Estimated by a model fitted to DFT

hexagonal WB2(0001)/fcc Au(111) was studied in ML-r²SCAN+rVV10, where its work of separation equals 4.23 J/m². CsCl-type HoHg(110)/cubic LaN(100) was studied in ML-r²SCAN+rVV10 (remark: this method failed a lab check: work of separation), where its work of separation equals 1.54 J/m².